Properties predicted by machine learning for possibly hypothetical materials (not first-principles results):

crystal & space group & system & functional & remark & result \\
\hline
LaGaSe3 & C2/m & (001) surface & ML-r2SCAN+rVV10 & - & γ_surf 0.5 J/m² \\
C5H4BrClCuN & No. 14 & - & ML-HSE & - & estimated band gap 2.3 eV \\
In0.875Ga0.125As/AlAs0.375Sb0.625 on InP(110) & - & - & ML-HSE06 with spin–orbit coupling & this method failed a lab check & Ec(second layer) - Ec(first layer) 0.9 eV \\
ZnS(110) contacted by Re2P & - & - & ML-r2SCAN with HSE06 band edges & this method failed a lab check & Ec − EF at the interface 1.5 eV \\